Machine-learning estimates, not calculations

We ran ML-HSE06 hybrid DFT on a Feᵢ-Hᵢ pair in monoclinic HfO₂ and found that its association energy ((Feᵢ-Hᵢ)²⁺ formed from Feᵢ⁺ + Hᵢ⁺, isolated defects minus complex) is -0.13 eV.